Estimated by a model fitted to DFT

When Pm-3m Na3OCl(110) on R-3m B6P(10-11) is calculated with surrogate r2SCAN+rVV10, the work of separation is 1.64 J/m². We ran surrogate r2SCAN+rVV10 on Pm-3n Cr3Si(100) on Fm-3m GdSb(100) and found that its work of separation is 2.89 J/m². We ran surrogate r2SCAN+rVV10 on R-3c AlF3(0001) on P3121 GaAsO4(0001) and found that its work of separation is 1.72 J/m². We ran surrogate r2SCAN+rVV10 on Ti3Al(0001)/In(101) and found that its work of separation is 2.54 J/m². We ran surrogate r2SCAN+rVV10 on Hf2S(10-10)/ThN(111) and found that its work of separation is 2.29 J/m². When Sr4P2O(001)/trigonal SiO2(10-11) is calculated with surrogate r2SCAN+rVV10, the work of separation is 2.24 J/m². When Pm-3m RbCaF3(100) on P3121 Te(10-10) is calculated with surrogate r2SCAN+rVV10, the work of separation is 0.25 J/m². We ran surrogate r2SCAN+rVV10 on Au(110)/cubic SrZrO3(110) (remark: this method failed a lab check: work of separation) and found that its work of separation is 1.06 J/m². When Fe(100)/SrAgP(10-10) is calculated with surrogate r2SCAN+rVV10 (remark: this method failed a lab check: work of separation), the work of separation is 1.96 J/m². We ran surrogate r2SCAN+rVV10 on Si2N2O(100)/Ca2Ga2O5(010) and found that its work of separation is 3.65 J/m². When Ti2GaN(0001)/B6P(0001) is calculated with surrogate r2SCAN+rVV10 (remark: this method failed a lab check: work of separation), the work of separation is 5.79 J/m². We ran surrogate r2SCAN+rVV10 on MgCN2(11-20)/BaMoO4(101) and found that its work of separation is 0.81 J/m². When Pd(111)/Ag2ZnSnS4(001) is calculated with surrogate r2SCAN+rVV10 (remark: this method failed a lab check: work of separation), the work of separation is 1.4 J/m². When Nb3Sn(110)/Te(10-10) is calculated with surrogate r2SCAN+rVV10 (remark: this method failed a lab check: work of separation), the work of separation is 3.76 J/m². When TaP(101)/SiTe2(0001) is calculated with surrogate r2SCAN+rVV10, the work of separation is 1.3 J/m². When TcP3(100)/KCl(100) is calculated with surrogate r2SCAN+rVV10, the work of separation is 0.25 J/m². When Co2Al9(101)/Nb2AlC(0001) is calculated with surrogate r2SCAN+rVV10, the work of separation is 4.43 J/m². We ran surrogate r2SCAN+rVV10 on YGe3(010)/Ca(111) and found that its work of separation is 2.22 J/m². We ran surrogate r2SCAN+rVV10 on Pmn21 WTe2(001) on Pa-3 PtAs2(110) (remark: this method failed a lab check: work of separation) and found that its work of separation is 0.49 J/m². When ZrB2(0001)/Ca2Pt3O8(0001) is calculated with surrogate r2SCAN+rVV10 (remark: this method failed a lab check: work of separation), the work of separation is 7.56 J/m². When TaSe3(001)/Ag(111) is calculated with surrogate r2SCAN+rVV10, the work of separation is 1.01 J/m². When Zn(0001)/YGe(111) is calculated with surrogate r2SCAN+rVV10, the work of separation is 1.52 J/m². When LaRu2(100)/MoC(10-11) is calculated with surrogate r2SCAN+rVV10, the work of separation is 3.71 J/m². We ran surrogate r2SCAN+rVV10 on the Cu(001)–LaB6(111) (calcium hexaboride type) interface (remark: this method has passed no lab check, and failed one on pairs that react) and found that its work of separation is 2.15 J/m². When Ga(010) on Re-ended ReB2(0001) (rhenium diboride structure) is calculated with surrogate r2SCAN+rVV10 (remark: this method has passed no lab check, and failed one on pairs that react), the work of separation is 3.63 J/m². We ran surrogate r2SCAN+rVV10 on ScRh3(110)/TaSe3(001) and found that its work of separation is 2.16 J/m². When TaSi2(10-11)/V2C(010) is calculated with surrogate r2SCAN+rVV10, the work of separation is 4.2 J/m². We ran surrogate r2SCAN+rVV10 on HfMo2(111)/Ta2GaC(0001) and found that its work of separation is 6.26 J/m². When CoB(210)/PrCd(110) is calculated with surrogate r2SCAN+rVV10, the work of separation is 2.95 J/m². We ran surrogate r2SCAN+rVV10 on CsAu(110)/Ge(100) and found that its work of separation is 1.14 J/m². We ran surrogate r2SCAN+rVV10 on Fm-3m CeO2(111) on Pnma SrCaGe(100) and found that its work of separation is 1.13 J/m². We ran surrogate r2SCAN+rVV10 on MgAu(111)/Cu3Al(100) and found that its work of separation is 2.39 J/m².